crystal & space group & functional & result \\
\hline
Sc2IrAu & P4/mmm & ML-r²SCAN & shear modulus of elasticity 50 GPa \\
Rb2SrAs2O6 & C2/m & ML-r2SCAN+rVV10 & compression modulus 48.0 GPa \\